Estimates, from a fitted model

For each compound: ML-estimated modulus of compression [GPa]; ML-estimated highest zone-center phonon frequency [wavenumbers]; ML-estimated enthalpy of formation [eV/atom]; ML-estimated volume per atom [Å³ per atom]
MgAu2C4N4 is 19.8 2300 0.18 17.76
SiTeO4 is 54 1000 -2.1 13.09
YC1.96Ru0.04 is 104 1800 -0.32 13.89
GdO6 is 32.0 1300 -1.2 14.42
MnNO2 is 48.0 1300 -1.0 12.28
Sr2PIn2(CuO4)2 is 100 950 -2.2 13.89
CoAl2Hf2O8 is 187 840 -3.3 10.81
BaScSi3O8(OH) (#2) is 85 1500 -3.2 12.60
RbAlW2O8 is 38.8 1000 -2.5 16.86
EuCd3Si2 is 57 280 -0.28 22.4
CoGaO3 (Pnma) is 227 710 -1.7 9.08
CrWO4 is 216 820 -2.3 10.48
Li2N is 51 840 -0.51 9.46
V3O3.75Cl1.25 (#13) is 78 690 -2.4 13.00
BeAl2Te4 is 40.4 440 -0.58 28.6
Fe5P3 is 175 470 -0.48 11.44
P2PtS7 (#14) is 18.5 570 -0.30 22.9
DyAsCl6 is 12.8 360 -1.6 28.9
Co2SiBr4O14 is 33.3 980 -0.55 14.34
RbCa0.97Ba0.03F3 is 49.2 380 -3.7 17.86
Ti6AlPC4 is 177 660 -1.0 12.02
CrZnGeP4 is 81 460 -0.26 17.99
Ba2EuReO6 is 145 690 -2.8 15.01
Ni2H3Br is 44.7 1500 -0.21 10.29